| Compound | Theory | Remark | Valence offset (film less substrate) [eV] |
|---|---|---|---|
| cubic Ge(110) grown on cubic InP(110) | ML-r2SCAN+rVV10 with HSE06 band edges | - | 1.05 |
| SiC(110) (F4̄3m) grown on tetragonal BiOF(001), coincidence cell 2 | ML-r2SCAN+rVV10 with HSE06 band edges | - | 2.64 |
| orthorhombic BaMgF₄(010) grown on orthorhombic CaSO₄(001), coincidence cell 2 | ML-r2SCAN+rVV10 with HSE06 band edges | - | -1.89 |
| Fm-3m Ba2MgWO6(111) on P42/mnm SnO2(100) | ML-r2SCAN+rVV10 with HSE06 band edges | - | 2.33 |
| zinc-blende BeTe(111)B grown on cubic ScAuSn(100), coincidence cell 2 | ML-r2SCAN+rVV10 with HSE06 band edges | - | -1.19 |
| Immm CsO(011) on F-43m TmNiSb(110) | ML-r2SCAN+rVV10 with HSE06 band edges | 4f levels left out | -0.79 |
| cubic CdTe(110) grown on monoclinic AsS₂(100) | ML-r2SCAN+rVV10 with HSE06 band edges | - | 0.70 |
| Ia-3 Sc2O3(100) on P42/mnm MgSb2O6(100) | ML-r2SCAN+rVV10 with HSE06 band edges | - | 0.96 |
| trigonal ThCu₂P₂(0001) grown on cubic ScAuSn(100) | ML-r2SCAN+rVV10 with HSE06 band edges | - | -0.56 |
| trigonal TiS₂(0001) grown on tetragonal ZrO₂(001) | ML-r2SCAN+rVV10 with HSE06 band edges | - | 2.49 |
| cubic CeO₂(111) grown on tetragonal Ba₂SnO₄(001), coincidence cell 2 | ML-r2SCAN+rVV10 with HSE06 band edges | - | -1.13 |
| monoclinic Y₂GeO₅(101̄) grown on tetragonal LuVO₄(100) | ML-r2SCAN+rVV10 with HSE06 band edges | - | 0.28 |